# Learned estimates of DFT results for possibly hypothetical materials (not first-principles results)

- strontium sulphite (SrSO3) in P2_1/c, #14: ML-r2SCAN shifted to the HSE06 gap long-wavelength refractive-index anisotropy 0.08
- CaLaO2Br in Cmcm: ML-r2SCAN shifted to the HSE06 gap long-wavelength refractive-index anisotropy 0.07
- ZnInS5N3 in P3, #143: ML-r2SCAN+rVV10 shifted to the HSE06 gap long-wavelength refractive-index anisotropy 0.3
- BaSn2Te3 in C2/c, #15: ML-r2SCAN+rVV10 shifted to the HSE06 gap long-wavelength refractive-index anisotropy 0.6